# Learned estimates of DFT results for materials that may not exist

Calculations on the In0.0625Al0.5Ga0.4375As–Hg0.625Cd0.375Se heterointerface, pseudomorphic on InP(001) with ML-HSE06+SOC (remark: this method failed a lab check) yield a conduction-band edge of Hg0.625Cd0.375Se above that of In0.0625Al0.5Ga0.4375As of -1.30 eV.

With ML-HSE06+SOC, we obtain for the In0.1875Ga0.8125As0.625P0.375–In0.4375Al0.3125Ga0.25P heterointerface, pseudomorphic on GaAs(001) (remark: this method failed a lab check) a conduction-band edge of In0.4375Al0.3125Ga0.25P above that of In0.1875Ga0.8125As0.625P0.375 of 0.19 eV.

Calculations on the In0.3125Ga0.6875As–GaAs0.8125P0.1875 heterointerface, pseudomorphic on InP(001) with ML-HSE06+SOC (remark: this method failed a lab check) yield a conduction-band edge of GaAs0.8125P0.1875 above that of In0.3125Ga0.6875As of 0.29 eV.

Calculations on the In0.4375Ga0.5625Sb–In0.375Al0.625Sb heterointerface, pseudomorphic on In0.875Al0.125As(001) with ML-HSE06+SOC (remark: this method failed a lab check) yield a conduction-band edge of In0.375Al0.625Sb above that of In0.4375Ga0.5625Sb of 0.41 eV.

With ML-HSE06+SOC, we obtain for the In0.0625Al0.25Ga0.6875N–Al0.875Ga0.125N heterointerface, pseudomorphic on Al0.1875Ga0.8125N(0001) (remark: this method failed a lab check) a conduction-band edge of Al0.875Ga0.125N above that of In0.0625Al0.25Ga0.6875N of 1.05 eV.

Calculations on Al0.3125Ga0.6875As0.875Sb0.125/In0.0625Al0.9375As0.9375Sb0.0625 on Al0.75Ga0.25As(001) with ML-HSE06+SOC (remark: this method failed a lab check) yield a conduction-band edge of In0.0625Al0.9375As0.9375Sb0.0625 above that of Al0.3125Ga0.6875As0.875Sb0.125 of -0.13 eV.

With ML-HSE06+SOC, we obtain for the Zn0.1875Cd0.8125Se–In0.625Ga0.375As heterointerface, pseudomorphic on Zn0.125Cd0.875Se(001) (remark: this method failed a lab check) a conduction-band edge of In0.625Ga0.375As above that of Zn0.1875Cd0.8125Se of -0.28 eV.

Calculations on In0.125Al0.6875Ga0.1875P/Al0.875Ga0.125As0.9375P0.0625 on GaAs(001) with ML-HSE06+SOC (remark: this method failed a lab check) yield a conduction-band edge of Al0.875Ga0.125As0.9375P0.0625 above that of In0.125Al0.6875Ga0.1875P of 0.27 eV.

With ML-HSE06+SOC, we obtain for Cd0.4375Mg0.5625S0.9375Se0.0625/GaAs0.5625P0.4375 on GaAs(110) (remark: this method failed a lab check) a conduction-band edge of GaAs0.5625P0.4375 above that of Cd0.4375Mg0.5625S0.9375Se0.0625 of 0.19 eV.

Calculations on the Zn0.0625Cd0.9375Te–Hg0.6875Mg0.3125Te heterointerface, pseudomorphic on GaSb(110) with ML-HSE06+SOC (remark: this method failed a lab check) yield a conduction-band edge of Hg0.6875Mg0.3125Te above that of Zn0.0625Cd0.9375Te of -0.50 eV.

Calculations on the InAs0.0625P0.9375–Hg0.5Cd0.5S0.625Se0.375 heterointerface, pseudomorphic on In0.1875Ga0.8125P(001) with ML-HSE06+SOC (remark: this method failed a lab check) yield a conduction-band edge of Hg0.5Cd0.5S0.625Se0.375 above that of InAs0.0625P0.9375 of -0.84 eV.

With ML-HSE06+SOC, we obtain for the In0.625Al0.375P–GaAs0.6875P0.3125 heterointerface, pseudomorphic on In0.125Ga0.875As(110) (remark: this method failed a lab check) a conduction-band edge of GaAs0.6875P0.3125 above that of In0.625Al0.375P of -0.30 eV.